Estimates from a network trained on simulations for real and hypothetical materials:

We ran ML-r²SCAN on the (010) surface of monoclinic BaLaNb₂O₃N₃ (No. 6) and found that its ionisation energy is 4.44 eV. We ran ML-r2SCAN+rVV10 on the (001) surface of monoclinic actinium gallium nitride Ac₂GaN₃ (No. 14) and found that its ionisation energy is 3.14 eV.